None of the values below was calculated or measured; each is a machine-learned estimate of what the named method would yield. Some random noise has been added.

If you need the segregation energy per atom (most stable interface position minus a position inside the semiconductor) for interstitial hafnium at the junction of TiB and Si(110) (remark: an idealized interface), estimated r2SCAN gives -2.3 eV.
Turning to a single nickel interstitial at the interface that Si(001) forms with IrSn (relaxed from COD 1522618) (remark: an idealized interface), the estimated r2SCAN bulk-to-interface transfer energy (dopant energy at the best interface site minus that in the semiconductor) amounts to -1.5 eV.
For reference, the estimated r2SCAN interfacial dopant segregation energy for the Er3Si5 (AlB2 type with ordered vacancies)/Ge(110) interface with the hafnium interstitial (remark: an idealized interface) is about -2.5 eV.
Entry for an interface between Y2Au (relaxed from COD 2018284) and Si(110) containing boron substituting for Si (remark: an idealized interface): estimated r2SCAN interfacial segregation energy (energy at the preferred interface site, taking the semiconductor interior as zero) = -0.97 eV.
Density functional theory with estimated r2SCAN puts the interfacial segregation energy for the Ge_Si substitutional defect sitting between the V4As3 (relaxed from COD 1527137) film and the Si(111) surface (remark: an idealized interface) at about -0.3 eV.
Note on tellurium on the Ge sublattice at the plane of contact between PdGe and Ge(111) (remark: an idealized interface): interface segregation energy with estimated r2SCAN is -2.45 eV.
As for one molybdenum atom in an interstitial position at the interface of Sc on Si(001) (remark: an idealized interface), the dopant segregation energy (positive if the dopant prefers the semiconductor interior to every interface site) with estimated r2SCAN comes out at -2.13 eV.
Evaluating the interface segregation energy (referenced to the dopant inside the semiconductor, negative if the best interface site attracts it) for gallium substituting for Ge at the interface of Ge(111) with an overlayer of Na (remark: an idealized interface) with estimated r2SCAN gives 0.2 eV.
The table lists the estimated r2SCAN dopant segregation energy (best interface site relative to the semiconductor interior, negative if the interface is preferred) for titanium at an interstitial site at the V3Ge/Si(110) interface (remark: an idealized interface) as about -2.7 eV.
Checked the estimated r2SCAN segregation energy (minimum dopant energy over interface sites minus its energy within the semiconductor) for one magnesium atom in place of a host Ge atom sitting between the LaGe film and the Ge(110) surface (remark: an idealized interface) and got -1.94 eV.
Based on estimated r2SCAN, the segregation energy (minimum dopant energy over interface sites minus its energy within the semiconductor) for phosphorus substituting for Si at an interface site in the Y2In/Si(001) stack (remark: an idealized interface) is estimated at -1.9 eV.
Entry for an interface between PtGe and Si(111) containing selenium on the Si sublattice (remark: an idealized interface): estimated r2SCAN bulk-to-interface transfer energy (dopant energy at the best interface site minus that in the semiconductor) = -1.4 eV.
Estimated r2SCAN | phosphorus substituting for Si at the junction of a-Ti0.8Si0.2O2 and SiGe(001) (remark: an idealized interface; a learned potential made the glass) | segregation energy (dopant energy at the best interface site minus that inside the semiconductor) | -0.3 eV
The estimated r2SCAN result for the segregation energy (dopant energy at the best interface site minus that inside the semiconductor) of the W/Si(001) heterointerface hosting antimony on the Si sublattice (remark: an idealized interface) is -0.9 eV.
Result for the Ta2AlC/Si(111) interface with an interstitial nickel atom (remark: an idealized interface), estimated r2SCAN level, segregation energy per atom (most stable interface position minus a position inside the semiconductor): -2.13 eV.
When the NiSi2/Ge(110) interface with aluminum at an interstitial site (remark: an idealized interface) is treated with estimated r2SCAN, the segregation energy is -1.68 eV.
